# Approximate values from a learned model for possibly hypothetical materials (not calculations)

Compound, Method, Remark, Work of separation [J/m2]
Ag(001)/Zr-terminated 211 MAX-structured Zr2SnC(0001) interface, ML-r2SCAN+rVV10, this method failed a lab check, 3.14
Re(0001) on ZnF2(110) (rutile structure), ML-r2SCAN+rVV10, this method failed a lab check, 0.84
Co(0001)/rutile-structured RuO2(101) interface, ML-r2SCAN+rVV10, this method failed a lab check, 2.82
Sc(0001)/orthorhombic perovskite-structured YAlO3(001) interface, ML-r2SCAN+rVV10, this method failed a lab check, 2.36
In(101)/TaN-terminated ε-Fe2N-structured Ta2N(−12−11) interface, ML-r2SCAN+rVV10, this method failed a lab check, 2.31
Pt(001)/rock salt-structured VC(110) interface, ML-r2SCAN+rVV10, this method failed a lab check, 4.76
Pb(111) on Ta-ended TaB2(0001) (aluminium diboride structure), ML-r2SCAN+rVV10, this method failed a lab check, 2.72
Pd(001)/α-MoB-structured MoB(112) interface, ML-r2SCAN+rVV10, this method failed a lab check, 4.28